However they are worded, all statements below give machine-learned estimates of the named method's results, not calculations or measurements. Some random noise has been added.

Applied to the interface between Mo(110) and B-ended TiB2(0001) (aluminium diboride structure) containing 5.5e14 H atoms per square centimetre (remark: not checked against measurements), surrogate r2SCAN gives the film-substrate work of separation (including relaxation, with the impurity remaining on the surface where it is more stable) as 4.3 J/m2.
Entry for an interface holding 2/3 ML of Cl between Fe(110) and B-ended aluminium diboride-type TiB2(0001) (remark: this method has passed no lab check, and failed one on pairs that react): surrogate r2SCAN+rVV10 work of separation after relaxation = 0.62 J/m2.
In the case of Au(111) in contact with lithium niobate-type LiTaO3(10-10) across an interface containing 2/3 ML of Cl (remark: this method failed a lab check: a work of adhesion's change between two substrates), the relaxed work of adhesion from surrogate r2SCAN+rVV10 is 0.64 J/m².
Entry for TiN(001)/WC-ended W2C(110) (ζ-Fe2N structure) with an amount of H equivalent to 0.11 ML between film and substrate (remark: this method has passed no lab check, and failed one on pairs that react): surrogate r2SCAN+rVV10 relaxed work of separation (cost per unit area of detaching the film, with the impurity on the more favourable face) = 2.44 J/m2.
If you need the relaxed film-substrate work of separation for the Ag(001)/delafossite-type PdCoO2(01-12) junction incorporating an amount of F equivalent to 2/3 ML (remark: this method has passed no lab check, and failed one on pairs that react), surrogate r2SCAN+rVV10 gives 1.4 J/m2.
Surrogate r2SCAN puts the work of separation (relaxed, with the impurity staying on whichever surface gives the lower energy) for In(101) in contact with Al-ended aluminium diboride-type AlB2(0001) across an interface containing 4.3e14 atoms/cm² of N (remark: not checked against measurements) at 0.93 J/m².
The surrogate r2SCAN relaxed separation energy per unit area for the V(110)/TiO2(100) (rutile structure) interface with an amount of Si equivalent to 0.69 ML (remark: not checked against measurements) is 1.0 J/m2.
Surrogate r2SCAN+rVV10 predicts the relaxed interfacial work of separation for Tl(0001) bonded to Na2O(111) (antifluorite structure) with S at a dose of 3.3e14 cm^-2 in between (remark: this method failed a lab check: a work of adhesion's change between two substrates) to be 0.6 J/m².
The interfacial work of separation (both surfaces relaxed, impurity retained by the one that binds it more strongly) for Ni(111) on MgGa2O4(001) (spinel structure) with B at an areal density of 13.7 nm^-2 trapped beneath the film (remark: this method failed a lab check: a work of adhesion's change between two substrates), according to surrogate r2SCAN+rVV10, is 1.5 J/m2.
Checked the surrogate r2SCAN+rVV10 separation energy per unit area (after relaxation, impurity kept on the side that minimizes the energy) for Ta(110) bonded to HfC(001) (rock salt structure) with O at a dose of 1.1e15 cm^-2 in between (remark: this method has passed no lab check, and failed one on pairs that react) and got 1.27 J/m².
In surrogate r2SCAN+rVV10, the relaxed adhesion energy (work per area to split the interface, minimized over which surface keeps the impurity) associated with Pt(001) bonded to Sr-ended SrHfO3(101) (orthorhombic perovskite structure) with Ti impurities at 1.2e15 cm⁻² in between (remark: this method failed a lab check: a work of adhesion's change between two substrates) is about 1.8 J/m2.
Checked the surrogate r2SCAN relaxed separation energy per unit area for In(101) on TaN-ended ε-Fe2N-type Ta2N(-12-11) with C at 11.8 atoms per nm² between them (remark: not checked against measurements) and got 0.77 J/m².
The surrogate r2SCAN+rVV10 work of adhesion (energy per area to part the interface into relaxed surfaces, leaving the impurity where the energy is lower) for the TiN(001)/Ta2C(01-12) (anti-CdI2 structure) boundary decorated with B at an areal density of 13.3 nm^-2 (remark: this method has passed no lab check, and failed one on pairs that react) is 2.7 J/m².
If you need the relaxed work of separation (cost per unit area of detaching the film, with the impurity on the more favourable face) for molybdenum disilicide-type MoSi2(101) coated with Bi(0001), with 1.50 ML of B at the boundary (remark: not checked against measurements), surrogate r2SCAN gives 0.37 J/m2.
The surrogate r2SCAN+rVV10 number for the film-substrate work of separation (including relaxation, with the impurity remaining on the surface where it is more stable) of the Fe(110)-on-CuAl2-type Ni2B(101) interface carrying 7.9 S atoms per square nanometre (remark: this method has passed no lab check, and failed one on pairs that react) is 1.9 J/m².
Q: What is the surrogate r2SCAN+rVV10 relaxed separation work for Nb(110) in contact with CaF2(111) (fluorite structure) across an interface containing an amount of N equivalent to 1.00 ML (remark: this method failed a lab check: a work of adhesion's change between two substrates)? A: about 0.6 J/m².
Method: surrogate r2SCAN+rVV10; property: film-substrate work of separation (including relaxation, with the impurity remaining on the surface where it is more stable); structure: a layer of Al3Sc(111) on a substrate of 4H-type SiC(11-20) with B at an areal density of 5.6 nm^-2 sandwiched between them (remark: this method failed its lab check); value: 2.7 J/m².
Using surrogate r2SCAN+rVV10, we find that the separation energy per unit area (after relaxation, impurity kept on the side that minimizes the energy) for In(101)/YF3(111) (β-YF3 structure) with H at a dose of 1.2e15 cm^-2 between film and substrate (remark: this method failed a lab check: a work of adhesion's change between two substrates) is about 0.4 J/m2.
